Values estimated by a neural network for real and hypothetical materials (not simulated directly).

When CdSi4Se5 in P3m1, no. 156 is calculated with ML-r2SCAN + SOC, the electronic band gap at the r2SCAN+SOC level is 0.75 eV.

We ran ML-r2SCAN + SOC on Ga2GeB2S7 in Pc, no. 7 and found that its electronic band gap at the r2SCAN+SOC level is 2.53 eV.

We ran ML-r2SCAN + SOC on Li6MoN4 in P42/nmc and found that its electronic band gap at the r2SCAN+SOC level is 3.07 eV.

We ran ML-r2SCAN + SOC on Th(SO3)(SO4) in P21/c and found that its electronic band gap at the r2SCAN+SOC level is 4.91 eV.